Estimates, from a fitted model

# ML-estimated thermal conductivity [W/(cm K)]; ML-estimated shear modulus [GPa]; ML-estimated ΔH_f [eV/atom]
Gd2Te2Se: 0.0119, 25, -1.8
Cl3OTa: 0.0106, 11, -1.9
Sc0.4Yb1.6Si2O7: 0.0390, 69, -3.5
CuSbZr: 0.144, 57, -0.58
AsOPrSe2: 0.0141, 26, -1.7
Bi12CeCo4: 0.0164, 27, -0.09
Pr1.98Ni0.02O3: 0.0278, 48, -3.7
B3ErO10Sr4: 0.0156, 41, -3.3
TmZn3As3: 0.0275, 41, -0.63
Zr0.73Ti0.27IrSb: 0.064, 71, -1.0
CrOF0.04Cl0.96: 0.096, 27, -2.0
Ag3MoTe3.03Se0.97: 0.0069, 10, -0.16
Cd0.8Be0.2Te: 0.0176, 17, -0.47
Be2NaO10Ta3: 0.0203, 78, -3.0
NaLu(CrO4)2: 0.0356, 30, -2.3
Cl6K4Pb [No. 167]: 0.0067, 8, -1.9
Mg0.63Zn0.37O: 0.068, 100, -2.6
Be0.5Zn0.5Se: 0.088, 39, -0.9
CeBrO: 0.0246, 31, -3.3
C0.98Si0.02O2: 0.0498, 5.1, -1.4
Cd0.18Be0.82Zn3Se4: 0.0352, 31, -0.9
FeRh2Se4: 0.0207, 34, -0.44
Eu6O5S8Ti2: 0.0181, 39, -2.6
P2Sr2Yb: 0.0184, 30, -1.3
Ba3.69Er0.31Bi3: 0.0055, 16, -1.1
Ba1.98Sr0.02InPb [No. 194]: 0.0069, 15, -0.58
Zr1.12Ir0.98Sb0.882Bi0.018: 0.081, 73, -1.0
Br7Co3Li: 0.0125, 9, -0.9
FeNd7O12: 0.0233, 58, -3.5
Nd3MnGeP5: 0.0246, 43, -1.1
Rb3VSe4: 0.0073, 6.6, -1.2
HfNa2O6W [No. 146]: 0.0252, 63, -2.7